- SrMnSi2O6 (C2/c), Si on Mn's site: ML-r2SCAN with HSE06 band edges (remark: further charges may be stable) (1+/0) thermodynamic transition level above the valence band edge 3.5 eV
- tetragonal MnHfSnO6 (P42nm, no. 102): ML-HSE06 hybrid DFT clamped-ion dielectric permittivity ε(∞) 5.1
- non-crystalline Zn0.44Ge0.27Zr0.21In0.08O1.52: ML-r2SCAN+rVV10 (remark: a learned potential made the glass) ΔE_form -2.2 eV/atom
- tetragonal ZnGa2SiAs4 (I-42m, no. 121), La_Zn center: ML-HSE06 hybrid DFT (remark: further charges may be stable) (0/1-) thermodynamic transition level above the valence band edge 1.7 eV
- orthorhombic Mg4NiSi (Cmce, no. 64): ML-r2SCAN meta-GGA formation energy from the elements -0.1 eV/atom
- (1 0 0) orthorhombic ScAlGeO5 surface (Pbam, no. 55), from the bulk band edges: ML-r2SCAN meta-GGA ionization energy 7.1 eV
- CaYMg2Pt2Rh2 (Pm): ML-r2SCAN meta-GGA bulk modulus K 105 GPa
- monoclinic K6Si2O7 (P21/c, no. 14), F_O center: ML-r2SCAN with HSE06 band edges (remark: further charges may be stable) (1+/0) thermodynamic transition level above the valence band edge 4.4 eV
- Ba12Rh3Pt (Imm2): ML-r2SCAN meta-GGA G 7 GPa
- (1 1 6) tetragonal Ca2OClF surface (I-4m2, no. 119): ML-r2SCAN meta-GGA ionization energy 5.0 eV
- a-SiO2/a-HfO2 interface with Ac–Tm oxide interlayer (cation ratio 50:50): ML-r2SCAN meta-GGA (remark: a learned potential made the glass; this method failed a lab check; the HfO2 is largely crystalline) threshold-voltage change (ΔVTH) -0.43 V
- monoclinic Se2S (C2, no. 5): ML-r2SCAN+rVV10 effective hole mass 0.8 m₀
- monoclinic Zn2Sn2SbP3 (C2, no. 5), neutral V_P center, P-rich: ML-r2SCAN+rVV10 ΔEf 1.8 eV
- monolayer WSi2N4 on Mo(111): ML-r2SCAN+rVV10 unrelaxed work of adhesion 0.5 J/m²
- orthorhombic BaNbO2N (Ima2, no. 46): ML-r2SCANh (remark: without LO-TO splitting) top zone-centre optical mode 898 1/cm
- Ga4AlSb5 (R3m), V on Ga's site, in the growth that favours it most: ML-r2SCAN+rVV10 with HSE06 band edges (remark: further charges may be stable) formation energy for EF in the middle of the band gap 1.4 eV
- monoclinic Sc5Sn2 (C2/c, no. 15): ML-r2SCAN meta-GGA G 36 GPa
- monoclinic YbBeH4 (C2/c, no. 15): ML-r2SCAN meta-GGA bulk modulus K 56 GPa
- TiSc (I41/amd): ML-r2SCAN meta-GGA Drude plasma energy ħΩ_p 2.6 eV
- ZrRh3/InAs(110): ML-r2SCAN meta-GGA interfacial energy γ 0.4 J/m²
- (0 0 1) tetragonal ThW2H2C surface (P4/mmm, no. 123): ML-RPBE adsorption energy of CO calculated with the RPBE functional -1.7 eV
- (1 0 0) tetragonal Pd19Tl5 surface (P4/mmm, no. 123): ML-r2SCAN meta-GGA electron work function 4.6 eV
- ZrTe2/monolayer ZrS3: ML-r2SCAN+rVV10 with HSE06 band edges (remark: this method failed a lab check) Schottky barrier Φn 0.4 eV
- ZrNi2Ga/O-terminated diamond(001): ML-r2SCAN meta-GGA interfacial energy γ -3.9 J/m²
- UTiF7 (P21): ML-r2SCAN+U electron effective mass m* 8 m₀
- La3GeTe2 (C2/c): ML-r2SCAN+rVV10 predicted band gap 0.0 eV
- P4/nmm NdOBr(001) on C2/m Ga2O3(100): ML-r2SCAN+rVV10 with HSE06 band edges (remark: 4f levels left out) valence band offset (NdOBr relative to Ga2O3) 0.0 eV
- MgAu(110) grown on cubic GaN(110): ML-r2SCAN+rVV10 (remark: this method failed a lab check) work of separation (WoS) 1.7 J/m²
- tetragonal SnMgIn3 (I-4m2, no. 119): ML-DFT (PBEsol) intrinsic resistivity at 300 K 17 uOhm cm
- tetragonal Ba4SiAs4 (P42/nmc, no. 137): ML-r2SCAN+rVV10 effective hole mass 0.9 m₀
- CaI2(0001) grown on TmTl(111): ML-r2SCAN+rVV10 (remark: this method failed a lab check) work of separation (WoS) 0.4 J/m²
- Pt3Sn(111) on LiNbO3(11−20) (lithium niobate structure): ML-r2SCAN+rVV10 with HSE06 band edges Schottky barrier Φn 1.2 eV